Properties predicted by machine learning for materials that may not exist (not first-principles results)

Compound  Theory  Interface energy [J/m²]
TaRh3–ZnSe(110) interface  ML-r²SCAN  1.26
ErSi–3C-SiC(110) interface  ML-r²SCAN  2.21